Approximate values from a learned model for possibly hypothetical materials (not simulated directly)

Task: estimate the ML-r2SCAN with HSE06's shift result for non-crystalline Si–Li–B–O (29.6 at.% Si, 5.1 at.% Li, 1.4 at.% B and 63.9 at.% O) (remark: a learned potential made the glass; this method failed a lab check).
Answer: estimated E$_{Tauc}$ 7.48 eV

Q: What does ML-r2SCAN with HSE06's shift give for non-crystalline Ge–Al–Si–O (17.4 at.% Ge, 9.1 at.% Al, 8.4 at.% Si and 65.2 at.% O) (remark: a learned potential made the glass; this method failed a lab check)?
A: The estimated E$_{Tauc}$ is 4.94 eV.

Task: estimate the ML-r2SCAN with HSE06's shift result for amorphous In9Sn5S86 (remark: a learned potential made the glass; this method failed a lab check).
Answer: estimated E$_{Tauc}$ 1.77 eV

Q: What does ML-r2SCAN with HSE06's shift give for non-crystalline Hf–Al–O–N (31 at.% Hf, 8.7 at.% Al, 30.7 at.% O and 29.5 at.% N) (remark: a learned potential made the glass; this method failed a lab check)?
A: The estimated E$_{Tauc}$ is 3.39 eV.

Task: estimate the ML-r2SCAN with HSE06's shift result for amorphous B34Mg29Sr24Nb13 oxide (remark: a learned potential made the glass; this method failed a lab check).
Answer: estimated E$_{Tauc}$ 4.86 eV

Task: estimate the ML-r2SCAN with HSE06's shift result for non-crystalline Al–O–N (48.7 at.% Al, 7.7 at.% O and 43.6 at.% N) (remark: a learned potential made the glass; this method failed a lab check).
Answer: estimated E$_{Tauc}$ 3.83 eV

Task: estimate the ML-r2SCAN with HSE06's shift result for amorphous Hf52Zr22Al15Ta11 oxide (remark: a learned potential made the glass; this method failed a lab check).
Answer: estimated E$_{Tauc}$ 5.09 eV

Q: What does ML-r2SCAN with HSE06's shift give for non-crystalline Y–W–O (25.1 at.% Y, 9.3 at.% W and 65.6 at.% O) (remark: a learned potential made the glass; this method failed a lab check)?
A: The estimated E$_{Tauc}$ is 4.33 eV.

Task: estimate the ML-r2SCAN with HSE06's shift result for non-crystalline Si–Hf–Ta–O (22 at.% Si, 7.5 at.% Hf, 3.3 at.% Ta and 67.2 at.% O) (remark: a learned potential made the glass; this method failed a lab check).
Answer: estimated E$_{Tauc}$ 5.61 eV

Task: estimate the ML-r2SCAN with HSE06's shift result for non-crystalline P–Y–Nb–O (13 at.% P, 10.8 at.% Y, 7.9 at.% Nb and 68.4 at.% O) (remark: a learned potential made the glass; this method failed a lab check).
Answer: estimated E$_{Tauc}$ 4.63 eV

Q: What does ML-r2SCAN with HSE06's shift give for non-crystalline Ti–Nb–La–O (22.1 at.% Ti, 7.8 at.% Nb, 2.6 at.% La and 67.5 at.% O) (remark: a learned potential made the glass; this method failed a lab check)?
A: The estimated E$_{Tauc}$ is 4.09 eV.

Task: estimate the ML-r2SCAN with HSE06's shift result for non-crystalline Si–Mg–La–O–N (24.5 at.% Si, 10.7 at.% Mg, 4.3 at.% La, 49 at.% O and 11.5 at.% N) (remark: a learned potential made the glass; this method failed a lab check).
Answer: estimated E$_{Tauc}$ 5.62 eV

Q: What does ML-r2SCAN with HSE06's shift give for non-crystalline Si–La–O–N (24.9 at.% Si, 12.3 at.% La, 52.2 at.% O and 10.7 at.% N) (remark: a learned potential made the glass; this method failed a lab check)?
A: The estimated E$_{Tauc}$ is 5.26 eV.

Task: estimate the ML-r2SCAN with HSE06's shift result for amorphous Sb41In17Ta5S37 (remark: a learned potential made the glass; this method failed a lab check).
Answer: estimated E$_{Tauc}$ 0.48 eV

Q: What does ML-r2SCAN with HSE06's shift give for non-crystalline AgGaTe (atomic ratio Ag:Ga:Te = 43:4:53) (remark: a learned potential made the glass; this method failed a lab check)?
A: The estimated E$_{Tauc}$ is 0.67 eV.

Q: What does ML-r2SCAN with HSE06's shift give for non-crystalline Ta–Ti–Hf–O (19.5 at.% Ta, 7.5 at.% Ti, 3 at.% Hf and 69.9 at.% O) (remark: a learned potential made the glass; this method failed a lab check)?
A: The estimated E$_{Tauc}$ is 4.39 eV.